Predictions of a model fitted to DFT for known or invented materials:

[ML-PBEsol] CaCoIr (space group Imma), (101) surface: work function = 2.62 eV
[ML-r2SCAN] tetragonal Sr₂Cu₃As₄ (space group P4̄m2): estimated band gap = 0.00 eV
[ML-optB88-vdW] rhombohedral W₅Al₂C₃ (space group R3̄m): estimated band gap = 0.00 eV
[ML-r²SCAN+rVV10] amorphous In81Zr12P7 oxide (remark: a learned potential made the glass): density = 6.38 g/cm³
[ML-r2SCAN] cubic Cs₂InAlF₆ (space group Fm3̄m): bulk modulus = 40.4 GPa
[ML-HSE06 + SOC] junction between In₀.₁₈₇₅Ga₀.₈₁₂₅As₀.₇₅Sb₀.₂₅ and AlAs₀.₅P₀.₅, pseudomorphic on GaAs(001) (remark: this method failed a lab check): hole barrier from the first layer into the second = 1.22 eV
[ML-r²SCAN+U] monoclinic Mn₃SiO₈ (space group C2/m): mean electron mass = 1.36 m_e
[ML-HSE06] monoclinic Ba₂Ca(HPSe₄)₂(H₂PSe₄)₂ (111̄) (space group P2₁/c), from the bulk band edges: ionization energy = 5.93 eV
[ML-r²SCAN+rVV10] trigonal CrSeBr (space group P3̄m1): hole mass = 1.55 m_e
[ML-r2SCAN] SbVO5 (space group P42/m): electronic permittivity by r2SCAN = 4.44
[ML-r²SCAN with HSE06's shift] non-crystalline Hf₀.₃₆Te₀.₄₃Se₀.₂₁ (remark: a learned potential made the glass; this method failed a lab check): estimated Tauc gap = 1.70 eV
[ML-r²SCAN+U] triclinic C₇H₁₃InO₂ (space group P1̄): electronic permittivity = 2.64
[ML-r²SCAN+rVV10 with HSE06 band edges] cubic MnS (100) covered by tetragonal Mo₃B₂ (100) (remark: this method failed a lab check): electron barrier = 1.45 eV
[ML-r2SCAN] NdYLa2N4 (space group C2), (10-1) surface: surface energy = 0.82 J/m2
[ML-r²SCAN+rVV10] amorphous 36.1P₂O₅–49.6PbO–14.3Ta₂O₅ (mol%) (remark: a learned potential made the glass): density = 5.69 g/cm³
[ML-HSE06] rhombohedral CdGaPS (space group R3m), Si substituting for Ga (remark: further charges may be stable): transition level above valence band (+1/0) = 2.15 eV